The following values are all machine-learning estimates of the named functional's results, rather than calculations or measurements. Some random noise has been added.

The short answer is that the estimated HSE06 binding energy (cost of moving the two defects far apart, all species neutral) for one Sb atom in place of a host O atom as a nearest neighbour of an extra Mn atom between lattice sites in Y2O3 (Ia-3) is 3.07 eV.
For the Be_Ce substitutional defect with interstitial O as its nearest neighbour in CeO2 (remark: all defects neutral), the estimated HSE06 pair binding energy is 0.46 eV.
For a system consisting of Zr on the Sn sublattice and substitutional As on the O site side by side in litharge-type SnO, the estimated HSE06 binding energy (energy released when two neutral defects form a neutral pair) is about 0.60 eV.
The estimated HSE06 data give the pairwise binding energy for N at an interstitial site next to the Sc-on-Ga substitution in InGaAs2 (P-4m2) (remark: all defects neutral) as 1.57 eV.
The estimated HSE06 functional places the binding energy (separated minus paired, all defects neutral) for the nearest-neighbour configuration of Y substituting for B and an interstitial Ti atom in cubic BN at 1.5 eV.
Density functional theory with estimated HSE06 puts the pair binding energy for a complex of Cr occupying one Mo site and Bi occupying one S site at nearest-neighbour separation in bulk 2H-MoS2 (remark: all defects neutral) at 0.3 eV.
This section concerns a defect pair in anatase TiO2 with an interstitial Mo atom next to an interstitial Cu atom, whose binding energy (cost of moving the two defects far apart, all species neutral) in estimated HSE06 is about 0.1 eV.
The estimated HSE06 prediction for the pairing energy (isolated neutral defects minus neutral pair, positive if bound) of one W atom in an interstitial position immediately neighbouring the S_i defect in ZnS (F-43m) is about 2.64 eV.
When a single C atom replacing O and a vacant Ti site in adjacent positions in the anatase TiO2 lattice is treated with estimated HSE06, the neutral-pair binding energy (positive when the pair is more stable than its separate neutral parts) is about 5.2 eV.
